Estimated by a model fitted to DFT

- TaAs(001)/RbLaO2(10-14) interface: ML-predicted r2SCAN+rVV10 (remark: this method failed a lab check: work of separation) interface separation energy 1.26 J m⁻²